# A fitted model's guesses for possibly hypothetical materials

Crystal, Space group, Functional, Effective mass of electrons [mₑ]
BaB4O7, Pmn21, ML-r²SCAN, 1.78
In3GaSb4, I-42m, ML-r2SCAN+rVV10, 0.050
MnSn2NbO8, Cmmm, ML-r2SCAN+U, 1.63
Be3Ga3SbAs4, Ima2, ML-r2SCAN+rVV10, 0.34
BaNiScTe3, P-1, ML-r²SCAN, 2.19
C18H15RhBr3P, P-1, ML-r2SCAN+rVV10, 5.4
Rb2ZnHgF6, Fm-3m, ML-r²SCAN, 0.46
Mg2Fe2Tc2O9, P-3c1, ML-r²SCAN, 9.3